* monoclinic CsFeGeTe3 (No. 14): ML-HSE06 hybrid DFT predicted VBM–CBM gap 1.4 eV
* hexagonal Ba3Sr2Ca6CdTe12 (No. 194): ML-HSE06 hybrid DFT predicted VBM–CBM gap 1.9 eV